crystal & symmetry & method & B_0 [GPa] \\
\hline
VCu₃Pd₄Pt₅ & I4̄m2 & ML-r²SCAN & 215 \\